Properties predicted by machine learning for possibly hypothetical materials:

ML-r2SCAN gives the GaSi18As6 (10-13) surface (P-31m) a work function φ of 4.8 eV.
ML-r2SCAN gives Hf2Ir (I4/mmm) an ωp of 4.6 eV.
ML-r2SCAN predicts that Zn at infinite dilution in body-centered tetragonal indium has a heat of solution with respect to the pure elemental solute of 0.4 eV.
ML-r²SCAN with HSE06 band edges predicts that a Fe3Pt/InGaP2(001) Schottky junction (remark: this method failed a lab check) has a Schottky barrier Φn of 0.8 eV.
ML-r²SCAN with HSE06's shift predicts that non-crystalline tungsten hafnium zirconium oxide (Hf/(W+Hf+Zr) = 0.29, Zr/(W+Hf+Zr) = 0.19) (remark: a learned potential made the glass; this method failed a lab check) has a predicted E_Tauc of 4.2 eV.
ML-r²SCAN+rVV10 predicts that the Sb(01-12)–α-In2Se3 monolayer (tetrahedral In down) interface has an unrelaxed work of separation W_sep of 0.3 J/m^2.
an ML model of a dielectric-dependent hybrid + SOC predicts that the NaTa0.5Nb0.5O3/NaNbO3 heterojunction, coherently strained to (001)-oriented PbZr0.5Hf0.5O3 (remark: this method failed a lab check) has a valence band discontinuity ΔEv (positive if higher in NaTa0.5Nb0.5O3) of 0.0 eV.
ML-DD-r²SCANH with spin-orbit coupling gives kozyrevskite (Cu4O(AsO4)2) a predicted E_gap of 4.0 eV.
ML-r2SCAN gives Cu2MgSnSeS3 (Pmn21) a shear modulus of elasticity of 25 GPa.
ML-HSE06 gives Ho at the Cu position in Cu2MgSiTe4 (I-42m) (remark: further charges may be stable; 4f levels left out) an E(0/+) - E_VBM of 0.9 eV.
ML-r²SCAN+rVV10 predicts that the RhAsS (010) surface (Pbca) has an ionisation energy of 5.6 eV.
ML-HSE06 predicts that BaMnF4 (I41/amd) has an electronic dielectric constant of 2.1.
ML-r2SCAN predicts that Bi2MgZrO6 (P21/c) (remark: without LO-TO splitting) has a maximum zone-center phonon frequency (no LO-TO splitting) of 644 cm^-1.
ML-r²SCANh predicts that Zn6Si9B4O30 (P4332) has a total (electronic + ionic) dielectric constant of 6.2.
ML-r2SCAN predicts that the La2PtAl3 (0001) surface (R-3m) has a work function φ of 2.4 eV.
ML-r2SCAN gives an amorphous SiO2–HfO2 dielectric stack whose vanadium oxide interlayer contains 3.6×10¹⁴ cations per square centimetre (remark: a learned potential made the glass; this method failed a lab check; the HfO2 is largely crystalline) a threshold-voltage change (ΔVTH) of -0.23 V.
ML-r²SCAN+rVV10 predicts that C10H13BrO2 (P21) has a shear modulus of elasticity of 5 GPa.
ML-r2SCAN gives TaCAg (P4/nmm) a predicted E_gap of 0.0 eV.
ML-r²SCAN+rVV10 predicts that non-crystalline MgSiON (26.6 at.% Mg, 20.1 at.% Si, 26.7 at.% O and 26.7 at.% N) (remark: a learned potential made the glass) has a Young's modulus E of 151 GPa.
ML-r²SCAN+rVV10 predicts that niobium(V) oxide (Pmmn) has an orientation-averaged linear expansion coefficient α(300 K) of 4 ppm/°C.
ML-r2SCAN gives the Tc impurity in Ru at T = 700 K a grain boundary segregation free energy of -0.1 eV.
ML-r²SCAN+rVV10 predicts that tetragonal Pb2ZrTiO6(110) [perovskite (100)] grown on 4H SiC(10-10) (remark: this method failed a lab check) has an ideal work of separation of 2.3 J/m^2.
ML-r2SCAN predicts that TaV2W2 (R-3m) has a predicted E_gap of 0.0 eV.
ML-r2SCAN predicts that amorphous Si50Sr27Al23 oxide (remark: a learned potential made the glass) has a formation energy E_f of -3.1 eV per atom.
ML-r²SCAN+rVV10 gives C4H6BCaF5N2 (C2/c) a CBM effective mass of 4 m₀.
ML-r2SCAN gives ScW4Ir45Os6 (P-6m2) a predicted E_gap of 0.0 eV.
ML-r²SCAN with HSE06's shift gives amorphous Sb61Te15Se24 (remark: a learned potential made the glass; this method failed a lab check) a predicted E_Tauc of 0.4 eV.
ML-r2SCAN gives ZrFeP (I4/mmm) an ωp of 3.1 eV.
ML-r2SCAN predicts that Ir3Ni on amorphous ZrO2, with 2 interfacial O atoms per nm² (remark: a learned potential made the glass) has an unrelaxed work of separation of 2.1 J/m^2.
ML-r²SCAN+rVV10 gives the BaAg2Te2 (113) surface (Fmmm) an ionisation energy of 4.7 eV.
an ML model of a learned potential gives amorphous Sr59Si34La7 oxide a density ρ of 4.1 g/cm³.
ML-HSE06 predicts that Gd2O2(SeO4) (P1) has an electronic dielectric constant of 3.5.